Estimates, from a fitted model

# ML-estimated volume per atom [Å³/atom]; ML-estimated formation energy [eV/at.]; ML-estimated room-temperature thermal conductivity [W/mK]; ML-estimated melting point [K]; ML-estimated bulk modulus B [GPa]
KNdMo2O8: 14.86 -2.5 2.6 1440 65
Sn2AsClO4: 17.27 -1.5 2.1 1057 37.7
Ba2RuNbO6: 13.32 -2.7 3.5 2143 176
ZnP4Cl2F8: 17.93 -2.0 1.5 387 14.2
KSmPCl3F10: 18.67 -2.6 0.9 466 17.2
NdCeSn4: 27.1 -0.70 12 1452 60
BaCa2GdO6: 15.22 -3.0 2.8 1907 97
BaGdAgS3: 24.5 -1.9 1.0 1583 55